All results below come from a machine-learned surrogate that estimates what the named method would give; none is a calculation or measurement. Some random noise has been added.

For the energy of segregation (dopant at the optimal interface site minus dopant in the semiconductor) for the GdSi/SiGe(100) interface with interstitial platinum (remark: an idealized interface), the surrogate r²SCAN value is -3.9 eV.
For the segregation energy per dopant atom for one platinum atom in an interstitial position located at the Si(100)/Zn boundary (remark: an idealized interface), the surrogate r²SCAN value is -2.7 eV.
With exchange and correlation described by surrogate r²SCAN, the best-site segregation energy for a single platinum interstitial at the boundary between Si(100) and a film of amorphous In0.8Nb0.2O1.7 (remark: an idealized interface; a learned potential made the glass) is about -1.3 eV.
According to surrogate r²SCAN, the best-site segregation energy for substitutional aluminum placed at the HfZn2-on-Si(110) interface (remark: an idealized interface) equals -1.3 eV.
Based on surrogate r²SCAN, the interface segregation energy (lowest-energy interface site minus semiconductor bulk site) for interstitial cobalt at the interface of SiGe(110) with an overlayer of Cr3Si (A15) (remark: an idealized interface) is estimated at -3.1 eV.
Within the surrogate r²SCAN approximation, the segregation energy (dopant energy at the best interface site minus that inside the semiconductor) for substitutional aluminum on the Si site at the boundary between SiGe(100) and a film of Er5Si3 (Mn5Si3 type) (remark: an idealized interface) takes the value -1.2 eV.
Surrogate r²SCAN | Zn on Ge(100) with interstitial sulfur at the interface (remark: an idealized interface) | bulk-to-interface segregation energy | about -2.69 eV
If you need the bulk-to-interface transfer energy (dopant energy at the best interface site minus that in the semiconductor) for selenium occupying one Si site at the buried interface of Mo (bcc)-covered Si(111) (remark: an idealized interface), surrogate r²SCAN gives about -2.04 eV.
